Zr2Si(001)/RhSi(110) stack by ML-r2SCAN+rVV10 => contact potential difference -0.89 eV
Cs(110)/ThRh3(111) stack by ML-r2SCAN+rVV10 => contact potential difference -1.77 eV
WB(001)/Th(111) stack by ML-r2SCAN+rVV10 => contact potential difference 1.01 eV
Ti2AlN(0001)/SmRh(110) stack, coincidence cell 3 by ML-r2SCAN+rVV10 => contact potential difference 1.49 eV
YbIn(100)/Tb(0001) stack by ML-r2SCAN+rVV10 => contact potential difference 0.58 eV
ZrGe2(010)/FePt(001) stack by ML-r2SCAN+rVV10 => contact potential difference -0.32 eV
Fm-3m YSb(100) on Im-3m V(110) by ML-r2SCAN+rVV10 => contact potential difference -0.84 eV
Cr5B3(101)/δ-NbN(100) stack by ML-r2SCAN+rVV10 => contact potential difference 1.72 eV
YSb(100)/YPd3(100) stack, coincidence cell 4 by ML-r2SCAN+rVV10 => contact potential difference -0.77 eV
TaN(11-20) [P-6m2]/Zr5Ge3(10-10) stack by ML-r2SCAN+rVV10 => contact potential difference 1.13 eV
Ag(110)/half-Heusler PtMnSb(110) stack by ML-r2SCAN+rVV10 => contact potential difference -0.34 eV
ZrTe3(001)/W2C(101) stack by ML-r2SCAN+rVV10 => contact potential difference 0.58 eV
TiAl3(001)/Pt2Si(112) stack by ML-r2SCAN+rVV10 => contact potential difference -1.00 eV
Li(110)/AuSn(10-11) stack by ML-r2SCAN+rVV10 => contact potential difference -1.30 eV
CaAg(001)/Ni3Se2(11-20) stack by ML-r2SCAN+rVV10 => contact potential difference -1.54 eV
I41md TaP(103) on Pm-3m HfIr3(111) by ML-r2SCAN+rVV10 => contact potential difference 0.09 eV
SrPd2(110)/Cu(111) stack, coincidence cell 4 by ML-r2SCAN+rVV10 => contact potential difference -1.02 eV
LaCu2(0001)/LuMg(100) stack by ML-r2SCAN+rVV10 => contact potential difference 1.37 eV
LaMg2(100)/NiAl(110) stack by ML-r2SCAN+rVV10 => contact potential difference -1.82 eV
LaS(100)/YbHg(100) stack by ML-r2SCAN+rVV10 => contact potential difference -1.46 eV
TaN(10-10) [P-62m]/AuSn(0001) stack by ML-r2SCAN+rVV10 => contact potential difference -0.62 eV
Au(111)/IrGe4(0001) stack by ML-r2SCAN+rVV10 => contact potential difference 0.68 eV
AuSn(10-11)/Nb2B3(010) stack, coincidence cell 3 by ML-r2SCAN+rVV10 => contact potential difference 0.42 eV
Mo2C(010)/ScRh3(100) stack, coincidence cell 4 by ML-r2SCAN+rVV10 => contact potential difference -0.50 eV
LaZn(110)/Cu3Al(001) stack by ML-r2SCAN+rVV10 => contact potential difference -1.63 eV
tetragonal YSi2(001)/MoN(10-10) stack by ML-r2SCAN+rVV10 => contact potential difference 0.18 eV
TaN(10-10) [P-62m]/IrSi(001) stack by ML-r2SCAN+rVV10 => contact potential difference -0.66 eV
ZrSi2(001)/ScSi(010) stack by ML-r2SCAN+rVV10 => contact potential difference 1.83 eV
PdTe2(0001)/Cr2AlC(10-10) stack by ML-r2SCAN+rVV10 => contact potential difference 0.39 eV
AuSn(10-11)/δ-NbN(100) stack by ML-r2SCAN+rVV10 => contact potential difference 1.45 eV
R-3m Ti8C5(01-12) on Pm-3m NdZn(110) by ML-r2SCAN+rVV10 => contact potential difference 0.56 eV
P4/mmm MnIr(112) on P42/mnm RuO2(110) by ML-r2SCAN+rVV10 => contact potential difference -1.27 eV